ML-r²SCAN predicts that ZrNb3Mn8 in Cm has a bulk modulus B of 95 GPa.

ML-r²SCAN+rVV10 predicts that Al(111) in contact with ZrO2(101) (tetragonal zirconia type) (remark: this method failed a lab check) has a separation work of 1.11 J/m^2.

ML-r²SCAN+rVV10 predicts that BaRuSe3 in P-1 (remark: without LO-TO splitting) has a maximum zone-center phonon frequency (no LO-TO splitting) of 279 cm-1.

ML-r²SCAN predicts that a (010)-oriented Ag2NbO3 surface in P21/c has an E_vac − E_F of 4.44 eV.

ML-r²SCAN gives K3Zn12Ag9O8 in P-3 a predicted E_g of 0.00 eV.

ML-r²SCAN predicts that the (112) surface of NdCo2Si2 in I4/mmm has a surface formation energy of 1.75 J/m^2.

ML-r²SCAN gives amorphous Te82Sc18 oxide (remark: a learned potential made the glass) an energy of formation of -1.74 eV per atom.

ML-r²SCAN predicts that Ra3SrTa2O9 in Cm has a hole eff. mass of 4.6 m₀.

ML-r²SCAN gives Li3Mg3IrPt in Pmm2 a formation energy from the elements of -0.41 eV per atom.

ML-HSE predicts that Rb7Zn8CdOF23 in Pm has a predicted E_g of 4.14 eV.

ML-r²SCAN+rVV10 with HSE06 band edges gives Pt(001) on LaAlO3(10−14) (rhombohedral perovskite structure) a Schottky barrier to the conduction band of 2.37 eV.

ML-r²SCAN with HSE06 band edges gives a Sr interstitial in SrCuSb in P63/mmc (remark: further charges may be stable) a (+1/0) level relative to the valence band maximum of 0.35 eV.